Machine-learning estimates, not calculations

| compound | space group | system | functional | remark | result |
|---|---|---|---|---|---|
| cubic NiSi2 | Fm-3m | nickel-vacancy-assisted migration of nickel-site scandium, fluorite-type | ML-estimated DFT (r2SCAN) | - | migration barrier 3.39 eV |
| 2H-WSe2 | P63/mmc | interstitial Cl next to interstitial Na | ML-hybrid DFT (HSE06) | shallow levels aren't counted | (+/2+) level relative to the valence band maximum 0.7 eV |
| zinc-blende GaAs | F-43m | Si on As's site next to interstitial O | ML-predicted hybrid DFT (HSE06) | - | pair binding energy ((Si_As-O_i)[-] from Si_As[-] + O_i[0], > 0 is attractive) 0.37 eV |
| AlN | - | complex formed by sulfur at the nitrogen position and lithium in an interstitial position | ML-estimated hybrid DFT (HSE06) | shallow levels aren't counted | (0/+) level relative to the valence band maximum 4.73 eV |
| rhombohedral Al2O3 | R-3c | interstitial carbon (C_i) diffusion, corundum, charge state 0 | ML-estimated hybrid DFT (HSE06) | - | migration barrier 2.48 eV |
| CuAu-I ordered InGaAs2 | P-4m2 | S on As's site next to W on In's site, an ordered alloy | surrogate hybrid DFT (HSE06) | - | pair binding energy ((S_As-W_In)[2+] from S_As[+] + W_In[+], > 0 is attractive) -0.12 eV |
| monoclinic O2Zr | P21/c | interstitial tantalum (Ta_i) diffusion, monoclinic, charge state +3 | surrogate DFT (r2SCAN) | - | migration barrier 2.43 eV |
| GaN | - | complex formed by sulfur at the nitrogen position and carbon in an interstitial position | ML-hybrid DFT (HSE06) | shallow levels aren't counted | (+/2+) level relative to the valence band maximum 1.12 eV |
| monoclinic ordered Hf0.5Zr0.5O2 | Pc | complex formed by lanthanum at the hafnium position and zinc at the hafnium position, an ordered alloy | estimated hybrid DFT (HSE06) | - | pair binding energy ((La_Hf-Zn_Hf)[3-] from La_Hf[-] + Zn_Hf[2-], > 0 is attractive) -0.03 eV |
| monoclinic HfO2 | - | complex formed by phosphorus at the oxygen position and interstitial oxygen | ML-hybrid DFT (HSE06) | - | pair binding energy (Fermi level in the middle of the gap, > 0 is attractive) 2.78 eV |
| SiO2 | P3221 | Y migration by the interstitial mechanism, α-quartz, charge +1 | ML-predicted DFT (r2SCAN) | - | migration barrier 0.48 eV |
| hexagonal CSi | P63mc | silicon-vacancy-assisted migration of silicon-site vanadium, 4H, charge state +1 | estimated DFT (r2SCAN) | - | migration barrier 4.93 eV |
| GaP | - | complex formed by indium at the gallium position and a vacancy on the gallium sublattice | ML-estimated hybrid DFT (HSE06) | - | pair binding energy ((In_Ga-V_Ga)[2-] from In_Ga[0] + V_Ga[2-], > 0 is attractive) 0.16 eV |
| Si | - | complex formed by a palladium substitutional and cobalt in an interstitial position | estimated hybrid DFT (HSE06) | - | pair binding energy ((Pd_Si-Co_i)[-] from Pd_Si[-] + Co_i[0], > 0 is attractive) 1.17 eV |
| cubic CaF2 | Fm-3m | fluorine-vacancy-assisted migration of fluorine-site bromine, fluorite-type, charge state +1 | surrogate DFT (r2SCAN) | - | migration barrier 1.97 eV |
| rutile GeO2 | P42/mnm | Ca on Ge's site next to W on Ge's site | estimated hybrid DFT (HSE06) | - | pair binding energy (Fermi level at the valence band maximum, > 0 is attractive) 0.3 eV |
| zircon-type HfO4Si | - | complex formed by germanium at the silicon position and antimony at the silicon position | ML-predicted hybrid DFT (HSE06) | - | pair binding energy ((Ge_Si-Sb_Si)[+] from Ge_Si[0] + Sb_Si[+], > 0 is attractive) -0.04 eV |
| tetragonal O2Ti | P42/mnm | interstitial fluorine (F_i) diffusion, rutile, charge state -1 | estimated DFT (r2SCAN) | - | migration barrier 0.61 eV |
| beta-Ga2O3 | C2/m | Ni on Ga's site next to S on O's site | ML-estimated hybrid DFT (HSE06) | - | pair binding energy ((Ni_Ga-S_O)[5+] from Ni_Ga[+] + S_O[4+], > 0 is attractive) 1.51 eV |
| GaSb | - | interstitial manganese (Mn_i) diffusion, charge state +2 | estimated hybrid DFT (HSE06) | - | migration barrier 0.64 eV |
| TeZn | - | interstitial beryllium (Be_i) diffusion, charge state 0 | estimated DFT (r2SCAN) | - | migration barrier 0.58 eV |
| MgO | - | interstitial cobalt (Co_i) diffusion, charge state -1 | estimated hybrid DFT (HSE06) | - | migration barrier 0.57 eV |
| bromellite (BeO) | - | complex formed by potassium in an interstitial position and lithium in an interstitial position | ML-predicted hybrid DFT (HSE06) | - | pair binding energy ((K_i-Li_i)[0] from K_i[+] + Li_i[-], > 0 is attractive) 1.82 eV |
| β-N4Si3 | - | complex formed by beryllium at the silicon position and tin at the silicon position | estimated hybrid DFT (HSE06) | shallow levels aren't counted | (-/0) level relative to the valence band maximum 0.81 eV |